Machine-learning estimates, not calculations

monoclinic Te₂O₅(101̄) on γ-AgI(111)B by surrogate r2SCAN+rVV10 => ideal work of separation 0.3 J m⁻²
Fm-3m Co2MnSi(110) on I4/mcm Co2B(101) by surrogate r2SCAN+rVV10 => ideal work of separation 4.2 J m⁻²
rhombohedral NiS(022̄1) on orthorhombic GeSe(100) by surrogate r2SCAN+rVV10 (remark: this method failed a lab check: work of separation) => ideal work of separation 0.5 J m⁻²
orthorhombic Ti₉Se₂(010) on hexagonal Nb₃S₄(112̄0) by surrogate r2SCAN+rVV10 => ideal work of separation 1.6 J m⁻²
trigonal Ni₂In₃(101̄0) on tetragonal Ta₃B₂(111) by surrogate r2SCAN+rVV10 => ideal work of separation 4.1 J m⁻²
face-centered cubic Ag(100) on δ-Ni₂Si(001) by surrogate r2SCAN+rVV10 => ideal work of separation 2.4 J m⁻²
hexagonal Zr₃Al₃C₅(0001) on rhombohedral PdCoO₂(0001) by surrogate r2SCAN+rVV10 => ideal work of separation 5.5 J m⁻²
Pm-3m VRh3(100) on I-4 Cu2ZnGeTe4(001) by surrogate r2SCAN+rVV10 (remark: this method failed a lab check: work of separation) => ideal work of separation 3.2 J m⁻²
cubic LaMg(111) on cubic TmAu(111) by surrogate r2SCAN+rVV10 => ideal work of separation 2.2 J m⁻²
cubic ScPt₃(100) on fcc Au(100) by surrogate r2SCAN+rVV10 => ideal work of separation 3.9 J m⁻²
rhombohedral Ba₂BiSbO₆(101̄1) on cubic CsAu(110) by surrogate r2SCAN+rVV10 => ideal work of separation 0.7 J m⁻²
fcc Pd(111) on bcc V(111) by surrogate r2SCAN+rVV10 => ideal work of separation 5.2 J m⁻²